formula  symmetry  system  functional  result
face-centered cubic Ag  -  dilute-limit Cr incorporation  ML-r2SCAN  solution enthalpy referenced to the pure solute element 0.70 eV
YW3C  P4mm  -  ML-r2SCAN, quasi-harmonic to first order  average linear CTE at 300 K (r2SCAN) 5.0 ppm/K